Surrogate-model predictions

| Compound | Theory | Remark | Ideal work of separation [J m-2] |
|---|---|---|---|
| PtIn2(110) [Fm-3m] deposited on SrSn(111) [Cmcm] | ML-estimated r²SCAN+rVV10 | - | 1.38 |
| Os(0001) [P6_3/mmc] deposited on PdGe(011) [Pnma] | ML-estimated r²SCAN+rVV10 | - | 3.12 |
| PtIn2(110) [Fm-3m] deposited on TbHg(111) [Pm-3m] | ML-estimated r²SCAN+rVV10 | - | 2.25 |
| Ca(111) on Si2N2O(010) (sinoite structure) | ML-estimated r²SCAN+rVV10 | this method failed its lab check | 2.46 |
| Mo3Si(110) [Pm-3n] deposited on TiAlN2(110) [P4/mmm] [rock salt (100)] | ML-estimated r²SCAN+rVV10 | - | 2.68 |
| ZnGeP2(100) [I-42d] deposited on NiWO4(120) [P2/c] | ML-estimated r²SCAN+rVV10 | - | 0.91 |
| Ni2B(101) [I4/mcm] deposited on CaS(100) [Fm-3m] | ML-estimated r²SCAN+rVV10 | this method failed a lab check: work of separation | 1.45 |
| MoSi-ended Mo3Si(001) covered by Co(0001) | ML-estimated r²SCAN+rVV10 | this method has passed no lab check, and failed one on pairs that react | 4.48 |